Task: estimate the ML-r2SCAN result for Ag3IrZn8 (Pnma).
Answer: ħω_p,min 4.18 eV

Q: What does ML-r2SCAN give for MgGa6Al5 (C2/m)?
A: The ħω_p,min is 9.09 eV.

Task: estimate the ML-r2SCAN result for La2IrP4Ga3 (P-4m2).
Answer: ħω_p,min 1.63 eV

Task: estimate the ML-r2SCAN result for BaWAl4Si2 (P4/mmm).
Answer: ħω_p,min 2.31 eV

Q: What does ML-r2SCAN give for Hf2Zn3IrSi4 (P-4m2)?
A: The ħω_p,min is 2.67 eV.

Task: estimate the ML-r2SCAN result for NbMoCo6 (P-6m2).
Answer: ħω_p,min 2.45 eV

Task: estimate the ML-r2SCAN result for Ti2TaGaC2 (P63/mmc).
Answer: ħω_p,min 2.90 eV

Task: estimate the ML-r2SCAN result for Mg3AgAu5 (P63/mcm).
Answer: ħω_p,min 6.31 eV

Q: What does ML-r2SCAN give for Zr3Ag2In2 (C2/m)?
A: The ħω_p,min is 2.13 eV.

Task: estimate the ML-r2SCAN result for Y6Mn2Ga13Ge6 (I4mm).
Answer: ħω_p,min 1.59 eV

Task: estimate the ML-r2SCAN result for TaZn (Cmme).
Answer: ħω_p,min 3.89 eV

Q: What does ML-r2SCAN give for Zr3Pt2NiAl3 (P-62m)?
A: The ħω_p,min is 1.03 eV.

Q: What does ML-r2SCAN give for LaGa5 (Immm)?
A: The ħω_p,min is 4.20 eV.

Task: estimate the ML-r2SCAN result for YFeAl11 (C2/m).
Answer: ħω_p,min 3.29 eV

Q: What does ML-r2SCAN give for Ta2Co3P (P63/mmc)?
A: The ħω_p,min is 2.48 eV.

Q: What does ML-r2SCAN give for Zr8Pt3Cu (P4/mmm)?
A: The ħω_p,min is 2.95 eV.

Task: estimate the ML-r2SCAN result for Nb6V7 (R-3m).
Answer: ħω_p,min 2.33 eV

Task: estimate the ML-r2SCAN result for GdTa6MnO5 (R3m).
Answer: ħω_p,min 1.07 eV

Q: What does ML-r2SCAN give for Sc6Fe2Ge (Immm)?
A: The ħω_p,min is 1.18 eV.

Task: estimate the ML-r2SCAN result for Cu8Sb2As (Immm).
Answer: ħω_p,min 4.55 eV

Q: What does ML-r2SCAN give for Sc3Hf2Pb3 (P63/mcm)?
A: The ħω_p,min is 1.81 eV.

Task: estimate the ML-r2SCAN result for Ca2Ir3Si (R-3m).
Answer: ħω_p,min 3.61 eV

Q: What does ML-r2SCAN give for RuPt2Zn4 (C2/m)?
A: The ħω_p,min is 3.28 eV.

Task: estimate the ML-r2SCAN+rVV10 result for Ba3Y2ZrAs6 (C2/m).
Answer: ħω_p,min 2.34 eV